Estimated by a model fitted to DFT

monoclinic HfO2, N at a site normally held by O in the first coordination shell of the Cr_i defect; surrogate HSE06; Fermi-level-dependent binding energy at mid-gap: 1.22 eV